Estimates from a network trained on simulations for real and hypothetical materials

KMo2O4 (P-1) by ML-HSE06 → estimated direct band gap 1.07 eV
TiO(NbO3)2 (Pnma) by ML-r²SCAN+rVV10 → estimated direct band gap 2.68 eV
Cu3Cr(VO4)4 (P-3) by ML-r²SCAN+U → estimated direct band gap 1.11 eV
Cs2LuYSe4 (P-3m1) by ML-HSE06 → estimated direct band gap 3.26 eV
Cs2SnF6 (P42/mnm) by ML-HSE06 → estimated direct band gap 7.74 eV
Ca2CuCl6 (P21/c) by ML-r²SCAN+rVV10 → estimated direct band gap 1.00 eV
Mn2Ni2WO7 (Cmcm) by ML-r²SCAN+U+rVV10 → estimated direct band gap 2.10 eV
C15H10BeS6 (P2/c) by ML-HSE06 → estimated direct band gap 2.67 eV
(NO2)AsF6 (Cmmm) by ML-HSE06+D3 → estimated direct band gap 5.94 eV
Fr2Sn5Mo7WSe16 (C2/m) by ML-HSE06 → estimated direct band gap 1.09 eV
Zn4Se3S (P-43m) by ML-HSE06 → estimated direct band gap 2.55 eV
Li6NBr3 (Fm-3m) by ML-HSE06 → estimated direct band gap 3.57 eV